# Output of a DFT surrogate (not first-principles results)

formula  method  remark  result
Al0.75Ga0.25N/AlAs heterostructure on a (0001) GaN substrate  ML-HSE06 + spin-orbit coupling  this method failed a lab check  conduction band offset Ec(AlAs) − Ec(Al0.75Ga0.25N) -0.61 eV
In0.4375Al0.5625Sb/Si heterostructure on a (001) Si0.375Ge0.625 substrate  ML-HSE06 + spin-orbit coupling  this method failed a lab check  conduction band offset Ec(Si) − Ec(In0.4375Al0.5625Sb) -0.29 eV
In0.5625Al0.125Ga0.3125P/GaAs heterostructure on a (001) Ge substrate  ML-HSE06 + spin-orbit coupling  this method failed a lab check  conduction band offset Ec(GaAs) − Ec(In0.5625Al0.125Ga0.3125P) -0.20 eV
In0.25Ga0.75As/Al0.625Ga0.375Sb heterostructure on a (001) InAs substrate  ML-HSE06 + spin-orbit coupling  this method failed a lab check  conduction band offset Ec(Al0.625Ga0.375Sb) − Ec(In0.25Ga0.75As) 1.25 eV
In0.4375Ga0.5625P/In0.25Al0.75As0.5P0.5 heterostructure on a (001) GaAs substrate  ML-HSE06 + spin-orbit coupling  this method failed a lab check  conduction band offset Ec(In0.25Al0.75As0.5P0.5) − Ec(In0.4375Ga0.5625P) -0.08 eV
CdSe0.125Te0.875/Hg0.5Cd0.5Se0.0625Te0.9375 heterostructure on a (001) CdTe substrate  ML-HSE06 + spin-orbit coupling  this method failed a lab check  conduction band offset Ec(Hg0.5Cd0.5Se0.0625Te0.9375) − Ec(CdSe0.125Te0.875) -0.53 eV
Si0.25Ge0.75/AlAs0.9375P0.0625 heterostructure on a (001) Si0.78125Ge0.21875 substrate  ML-HSE06 + spin-orbit coupling  this method failed a lab check  conduction band offset Ec(AlAs0.9375P0.0625) − Ec(Si0.25Ge0.75) -0.16 eV
In0.125Al0.3125Ga0.5625As/Si0.53125Ge0.46875 heterostructure on a (110) GaAs substrate  ML-HSE06 + spin-orbit coupling  this method failed a lab check  conduction band offset Ec(Si0.53125Ge0.46875) − Ec(In0.125Al0.3125Ga0.5625As) -0.31 eV
In0.1875Al0.125Ga0.6875As/AlAs heterostructure on a (001) GaAs substrate  ML-HSE06 + spin-orbit coupling  this method failed a lab check  conduction band offset Ec(AlAs) − Ec(In0.1875Al0.125Ga0.6875As) 0.16 eV
In0.25Ga0.75As/Si0.8125Ge0.1875 heterostructure on a (001) Si substrate  ML-HSE06 + spin-orbit coupling  this method failed a lab check  conduction band offset Ec(Si0.8125Ge0.1875) − Ec(In0.25Ga0.75As) -0.13 eV
GaAs0.375Sb0.625/GaP heterostructure on a (110) InP substrate  ML-HSE06 + spin-orbit coupling  this method failed a lab check  conduction band offset Ec(GaP) − Ec(GaAs0.375Sb0.625) -0.30 eV
Al0.625Ga0.375As0.875P0.125/Zn0.6875Mg0.3125Se0.625Te0.375 heterostructure on a (110) InP substrate  ML-HSE06 + spin-orbit coupling  this method failed a lab check  conduction band offset Ec(Zn0.6875Mg0.3125Se0.625Te0.375) − Ec(Al0.625Ga0.375As0.875P0.125) 0.07 eV
AlN/In0.25Al0.75N heterostructure on a (0001) AlN substrate  ML-HSE06 + spin-orbit coupling  this method failed a lab check  conduction band offset Ec(In0.25Al0.75N) − Ec(AlN) -1.46 eV
In0.8125Ga0.1875As/In0.6875Ga0.3125As0.5625Sb0.4375 on InAs(001)  ML-HSE06 + spin-orbit coupling  this method failed a lab check  conduction band offset Ec(In0.6875Ga0.3125As0.5625Sb0.4375) − Ec(In0.8125Ga0.1875As) 0.26 eV
In0.5Al0.375Ga0.125As0.125P0.875/Al0.9375Ga0.0625As heterostructure on a (001) InP substrate  ML-HSE06 + spin-orbit coupling  this method failed a lab check  conduction band offset Ec(Al0.9375Ga0.0625As) − Ec(In0.5Al0.375Ga0.125As0.125P0.875) -0.07 eV
Si0.28125Ge0.71875/Si0.71875Ge0.28125 heterostructure on a (001) Si0.75Ge0.25 substrate  ML-HSE06 + spin-orbit coupling  this method failed a lab check  conduction band offset Ec(Si0.71875Ge0.28125) − Ec(Si0.28125Ge0.71875) -0.19 eV